# ML estimates for known or invented materials

According to ML-r2SCAN+U, NiSb2O6 (P-31m) has an E_f of -1.5 eV/atom.
According to ML-DFT (r2SCAN), Sn4Ag4CoGaSm2 (P4bm) (remark: 4f levels left out) has a predicted electronic band gap of 0.0 eV.
According to ML-r2SCAN+rVV10, ordered Mg2AlInGa2Se1.5S5.5 (C2/m) has a predicted electronic band gap of 1.8 eV.
According to ML-r2SCAN+rVV10, Ge29Sb6Te65 glass (remark: a learned potential made the glass) has a mass density of 5.5 g cm⁻³.
At the ML-r2SCAN+rVV10 level, a hexagonal Tb(0001)/cubic ZnS(110) stack (remark: this method failed a lab check) shows a work of separation of 2.3 J/m2.
According to ML-r2SCAN+rVV10, a cubic BaTe(100)/cubic Rb2TeCl6(100) stack (remark: this method failed a lab check) has a work of separation of 0.2 J/m2.
At the ML-r2SCANh level, a neutral Se-site vacancy (V_Se) in Ti6CuNa3Se8 (P1) (Se-rich) shows an E_form of 4.0 eV.
At the ML-DFT (r2SCAN) level, Sc15Zn7Ga2Ag (P1) shows a B0 of 75 GPa.
According to ML-r2SCAN+rVV10, Fm-3m PbSe(110) on I41md NbAs(001) (remark: this method failed a lab check) has a work of separation of 2.6 J/m2.
According to ML-r2SCAN+rVV10, 61.4In2O3·14B2O3·24.6CaO glass (remark: a learned potential made the glass) has a mass density of 5.9 g cm⁻³.
At the ML-r2SCAN+rVV10 level, AgScBaS3 (Pna21) shows a hole effective mass mp* of 1.0 m₀.
At the ML-r2SCAN with HSE06 band edges level, Ca2N on AlAs(110) (remark: this method failed a lab check) shows an n-type Schottky barrier of 0.8 eV.
According to ML-r2SCAN+rVV10, U3PaRb4S12 (310) (Im-3m) has an E_surf of 0.6 J/m2.
At the ML-r2SCAN+rVV10 with HSE06 band edges level, tetragonal InGaAs2(100) [zincblende (110)] with a hexagonal Ti(0001) overlayer (remark: this method failed a lab check) shows an n-type Schottky barrier of -0.1 eV.
At the ML-DFT (r2SCAN) level, InCuLiRbSbS5 (010) (P2221) shows an E_surf of 0.2 J/m2.
At the ML-r2SCAN+rVV10 with HSE06 band edges level, 1L-GaS contacted by NiTe2 (remark: this method failed a lab check) shows an n-type Schottky barrier of 1.0 eV.
At the ML-r2SCAN with HSE06 band edges level, a Li-on-Zn substitution (Li_Zn) in TaZnO3F (P-1) (in the growth that favours it most) (remark: further charges may be stable) shows a formation energy with the Fermi level at midgap of 0.5 eV.
According to ML-r2SCAN+rVV10, CuC4S4Cl2 (Pnma) has a me* of 11 m₀.
According to ML-r2SCAN+rVV10, As14H20BClFeOSn (P-1) has a me* of 1.7 m₀.
According to ML-DFT (r2SCAN), Sr2Si7S16 (I-42m) (temperature: 300) has an average lattice thermal conductivity κL at 300 K without isotope scattering (Boltzmann transport equation, r2SCAN) of 0.6 W/m·K.
According to ML-HSE06 + spin-orbit coupling, the junction between AlP and Ga0.75Al0.25P on GaAs(001) (remark: this method failed a lab check) has a conduction band offset Ec(Al0.25Ga0.75P) − Ec(AlP) of 0.3 eV.
At the ML-hybrid DFT (HSE06) level, BiBaO2F (100) (P21/m) (from the bulk band edges) shows an ionisation energy of 5.9 eV.
According to ML-r2SCAN with HSE06's shift, amorphous Si67Zr28Bi5 oxide (remark: a learned potential made the glass; this method failed a lab check) has a predicted Eg (Tauc) of 5.6 eV.
According to ML-DFT (r2SCAN), Hf3Sc on amorphous SiO2 (remark: a learned potential made the glass; this method failed a lab check) has an effective metal work function of 3.5 eV.